Estimates for ideal, clean interfaces

[ML-predicted r2SCAN+rVV10] ThTe (111) (Pm-3m) on CaAg (010) (Cmcm): work of separation = 1.23 J/m²